Values estimated by a neural network for known or invented materials (not simulated directly).

Calculations on Zn7Cd18B6O34 [I-4] with ML-DFT-r2SCAN (remark: without LO-TO splitting) yield a highest zone-center phonon frequency of 1037 cm⁻¹.

Calculations on Sn and Zr on each other's sites in ZrSnS [P4/nmm] (charge: 0) with ML-DFT-r2SCAN yield an energy to exchange two nearby atoms of 3.85 eV.

With ML-r2SCAN with hybrid band edges, we obtain for the a-Sm₀.₆La₀.₄O₁.₅–monolayer WS₂ interface (remark: a learned potential made the glass; this method failed a lab check; 4f levels left out) an electron barrier of 3.19 eV.

With an ML model of a dielectric-dependent hybrid+SOC, we obtain for a CaSnO₃/Ba₀.₅Pb₀.₅SnO₃ heterostructure, strained to PrScO₃ (001) (remark: this method failed a lab check) a hole barrier from the first layer into the second of -0.77 eV.

With ML-r2SCAN+D4, we obtain for the monoclinic Ga₂P₂Se₆(101̄) surface [P2₁/c] an ionization potential of 5.76 eV.

Calculations on a film of Pm3̄m ScRh₃ (110) on F4̄3m CdS (111)A with ML-r2SCAN+rVV10 with HSE06 band edges (remark: this method failed a lab check) yield an electron barrier of 0.34 eV.

With ML-r2SCAN+rVV10, we obtain for an Os (0001)/Sr-ended SrZrO₃ (010) stack (remark: this method failed a lab check) a work of separation of 0.99 J/m².

With ML-r2SCAN+rVV10, we obtain for triclinic C₄₆H₂₆Cl₆ [P1̄] a mean electron effective mass of 3.9 electron masses.

With ML-DFT-r2SCAN, we obtain for CaLaCuGaO5 [P212121] a mean electron effective mass of 1.73 electron masses.

With ML-DFT-r2SCAN, we obtain for orthorhombic Y₃InN [Cmcm] a resistivity at 300 K of 48 μΩ cm.

Calculations on Te₅₇Sb₂₆Hf₁₇ glass with ML-r2SCAN+rVV10 (remark: a learned potential made the glass) yield a density of 6.55 g/cm³.

Calculations on the trigonal CrMnGaN(011̄2) surface [P3̄m1] with ML-DFT-r2SCAN yield a work function of 4.16 eV.